## tetragonal RhPd$_4$In$_5$ (P4/mmm)
ML-DFT-r2SCAN results
bare plasma frequency ω$_{pl}$: 6.47 eV

## Y2Ir2Ge (Immm)
ML-DFT-r2SCAN results
estimated band gap E$_g$: 0.00 eV

## amorphous Sb50As8Se12Si30
ML-r2SCAN+rVV10 results
remark: a learned potential made the glass
E: 39.4 GPa

## I4/mmm Hf3Te2(001) on Fm-3m VN(100)
ML-r2SCAN+rVV10 results
remark: this method failed a lab check
work of separation W$_{sep}$: 0.63 J m⁻²

## amorphous Nb39Fe43P18
ML-DFT-r2SCAN results
remark: a learned potential made the glass
formation energy relative to the pure elements: -0.23 eV atom⁻¹

## Co(0001) coating on B-terminated aluminium diboride-type ZrB$_2$(0001)
ML-r2SCAN+rVV10 results
remark: this method failed a lab check
work of separation W$_{sep}$: 5.15 J m⁻²

## orthorhombic MgNi$_2$Ge (Pnma)
ML-DFT-r2SCAN results
bare plasma frequency ω$_{pl}$: 3.77 eV

## SrHfO$_3$/LaInO$_3$ heterojunction, pseudomorphic on KNbO$_3$(001)
an ML model of a dielectric-dependent hybrid with spin–orbit coupling results
remark: this method failed a lab check
CBO (LaInO$_3$ − SrHfO$_3$): -0.73 eV

## cubic MgSe (magnesium selenide) (F$\bar{4}$3m), substitutional Ge impurity at the Se site (Ge$_{Se}$), growth conditions most conducive to defect formation
ML-r2SCAN with HSE06 band edges results
remark: further charges may be stable
defect formation energy at mid-gap: 2.88 eV

## triclinic Cu$_3$(BO$_3$)$_2$ (tricopper diborate) (P$\bar{1}$)
ML-DFT-HSE06 results
high-frequency dielectric constant ε$_∞$: 3.47

## GaP0.1875Sb0.8125/In0.75Al0.25P on In0.125Al0.875Sb(001)
ML-HSE06 with spin–orbit coupling results
remark: this method failed a lab check
VBO (GaP$_{0.1875}$Sb$_{0.8125}$ − In$_{0.75}$Al$_{0.25}$P): 0.75 eV

## single-layer TiS$_3$/NiSi$_2$(111) interface
ML-r2SCAN+rVV10 with HSE06 band edges results
remark: this method failed a lab check
n-type Schottky barrier: 0.21 eV